# Properties predicted by machine learning for known or invented materials (not first-principles results)

We ran ML-DFT-r2SCAN on a neutral vacancy on the Pa sublattice in monoclinic Ta2(PaO4)3 (C2/c) (Pa-rich conditions) and found that its formation energy is 4.67 eV.

When Cr3Cu on amorphous SiO2 is calculated with ML-DFT-r2SCAN (remark: a learned potential made the glass; this method failed a lab check), the effective work function is 4.00 eV.

We ran ML-r2SCAN+rVV10 on amorphous C82B10Si5N3 at 3.133 g/cm³ (remark: a learned potential made the glass) and found that its Young's modulus is 608 GPa.

We ran ML-r2SCAN+rVV10 on SrPd(SeO3)2 (P-1) and found that its shear modulus is 19.2 GPa.

We ran ML-DFT-r2SCAN on tetragonal HfCuIn2 (P4/mmm) and found that its formation energy is -0.18 eV/atom.

We ran ML-DFT-r2SCAN on Sc2ZrTlP2S2 (P63/mmc) and found that its bulk modulus is 74 GPa.

We ran ML-DFT-r2SCAN on the (20-1) facet of triclinic V2Si4O13 (P1) and found that its ionization energy is 8.05 eV.

We ran an ML model of a dielectric-dependent hybrid with spin–orbit coupling on a PbTiO3/SrSn0.5Zr0.5O3 heterostructure grown on CaSnO3(001) (remark: this method failed a lab check) and found that its hole barrier from the first layer into the second is 1.82 eV.

We ran ML-DFT-HSE06 on monoclinic MoO2(SeO3) (P2_1/c) and found that its predicted band gap is 3.57 eV.

We ran ML-r2SCAN+rVV10 on Tl(0001)/pseudobrookite-structured Ta3N5(110) (remark: this method failed a lab check) and found that its work of separation is 0.72 J/m².

We ran ML-r2SCAN+U on monoclinic SnGaF5 (C2/c) and found that its mean electron effective mass is 0.87 m_e.

When a-Si24.7Ta7.5Mg3.6O48.8N15.4 is calculated with an ML model of a learned potential, the density is 3.76 g/cm³.

We ran ML-DFT-HSE06 on monoclinic CH5N7O3 (C2/c) and found that its electronic permittivity is 2.65.

We ran ML-r2SCAN+rVV10 on tetragonal NaSrLaC7 (P4/mmm) and found that its shear modulus is 39.0 GPa.

We ran ML-DFT-HSE06 on triclinic Mg3(P2O7)2 (P1) and found that its predicted band gap is 5.85 eV.

We ran ML-DFT-r2SCAN on NiSi on AlGaN2(0001) and found that its interface energy is 1.40 J/m².

We ran ML-DFT-HSE06 on YSnF7 (P3121) and found that its predicted band gap is 7.64 eV.

We ran ML-DFT-PBEsol on rhombohedral Ti2Fe2C3 (R-3m) and found that its bulk modulus is 260 GPa.

We ran ML-r2SCAN+rVV10 on the (021) facet of orthorhombic BaSr2Au (Cmcm) and found that its surface energy is 0.45 J/m2.

When monoclinic NiMo2O7 (Pc) is calculated with ML-DFT-HSE06, the electronic permittivity is 4.61.

We ran ML-DFT-r2SCAN on the (001) facet of monoclinic Rb2SiAs2 (P2_1/c) and found that its ionization energy is 2.77 eV.

We ran ML-r2SCAN+rVV10 on amorphous Ta54Nb33Hf13 oxide (remark: a learned potential made the glass) and found that its density is 6.50 g/cm³.

When a-Sn16.7Si8.2Hf4.8In4.4O65.9 is calculated with ML-r2SCAN+rVV10 (remark: a learned potential made the glass), the density is 5.98 g/cm³.

When a GaSb0.9375As0.0625/In0.375Al0.625As0.5625Sb0.4375 heterostructure grown on InAs(110) is calculated with ML-HSE06 with spin–orbit coupling (remark: this method failed a lab check), the hole barrier from the first layer into the second is 0.53 eV.

We ran ML-DFT-r2SCAN on trigonal Ba3CaH6I2 (P-3m1) and found that its hole mass is 0.59 m_e.

We ran ML-r2SCAN with HSE06 band edges on a H interstitial in triclinic La2W2O9 (optimal growth conditions for forming the defect) (remark: further charges may be stable) and found that its formation energy with Fermi level in mid gap is -0.30 eV.

When AlN(000-1) contacted by Ta2AlC is calculated with ML-DFT-r2SCAN, the interface energy is 1.18 J/m².

When orthorhombic BaFBr (Pnma) is calculated with ML-TASK, the predicted band gap is 7.14 eV.

We ran ML-r2SCAN+rVV10 on NaBr(100) covered by ScAs(100) (remark: this method failed a lab check) and found that its work of separation is 0.46 J/m².

When orthorhombic RbNi3Sn3F13 (Cccm) (at 300 kelvin) is calculated with ML-DFT-r2SCAN, the isotopically pure lattice thermal conductivity is 1.01 W/(m K).

We ran ML-r2SCANh on triclinic Cs6Y3Ta4AgAu2S16 (P-1) and found that its static dielectric constant is 9.6.

When AlGaN2(0001) contacted by Ni4B3 is calculated with ML-r2SCAN with HSE06 band edges (remark: this method failed a lab check), the electron barrier is 2.16 eV.